Values estimated by a neural network:

NaGaBr2Cl2 [Cc] by ML-r²SCAN+rVV10 shifted to the HSE06 gap → E_onset (direct absorption, α = 10/μm) 5.83 eV
Mg3Ga12Nb [P4/mmm] by ML-r2SCAN meta-GGA → hyperbolic bandwidth 0.000 eV
SnCrSe₂ [C2/m] by ML-r²SCAN+D4 → largest atom-resolved magnetic moment 2.94 Bohr magnetons
Zn₅Ba [R32] by ML-r2SCAN meta-GGA → position of the reflectivity dip 637 nm
Sn₂Tl₂Pt₃ [C2/m] by ML-r2SCAN meta-GGA → volume-specific absorption cross-section σ_abs/V of a small sphere in H₂O (700–1350 nm) 4.67 μm²/μm³
Al₇Ge₃BiP₂O₂₃ [P1] by ML-r²SCAN shifted to the HSE06 gap → Abbe value 50.7
TaMn4Ir [F-43m] by ML-r2SCAN meta-GGA → Im ε_inter at ħω = 1.5 eV 39.8
MoMgGe [P6₃/mmc] by ML-r2SCAN meta-GGA → universal anisotropic index 0.34
ZrFeF₇ [Immm] by ML-r²SCAN+U and HSE06 → highest longitudinal-optic (LO) polar mode frequency 712 cm-1
LuLa₂SbAs₂Se₉ [P2/m], tellurium-for-arsenic substitution by ML-r²SCAN+rVV10 with HSE06 band edges (remark: further charges may be stable) → (0/+1) CTL below the CBM 0.38 eV
YCrS3 [Pnma] by ML-r2SCAN meta-GGA → max. phononic bandgap width 0 cm-1
NbZrPo₂O₁₀ [P1] by ML-r2SCAN meta-GGA → average sound speed v_avg 3.13 km/s
C₈H₁₀CdRb₂N₂ [C2/c] by ML-r²SCAN+rVV10 → C13 8 GPa
Y6Sc2Mn3P6Ir3 [I-4m2] by ML-r2SCAN meta-GGA → C66 79.3 GPa
InTl₂NaF₆ [Fm3̄m] by ML-r2SCAN meta-GGA → estimated direct gap Eg,dir with spin-orbit coupling included 4.57 eV
MnCuAg₂O₄ [C2/m] by ML-r²SCAN+U → mass-specific isochoric heat capacity at 298 K 0.396 J/g·K